Rough figures, taken from calculations and perturbed at random

Within approximate HSE06 hybrid DFT, Mg on Hf's site next to Sc on Hf's site in HfO2 (space group Pca21) (remark: the host may rearrange around Mg_Hf(0)) is found to have a binding energy for Mg<sub>Hf</sub><sup>×</sup> + Sc<sub>Hf</sub>′ -> (Mg<sub>Hf</sub>–Sc<sub>Hf</sub>)′ (isolated defects minus complex) of 0.9 eV.

As interstitial migration in alumina (Al<sub>2</sub>O<sub>3</sub>) (space group R-3c) (corundum, q=-1) was studied in approximate r2SCAN meta-GGA, where its three-dimensional migration energy equals 0.95 eV.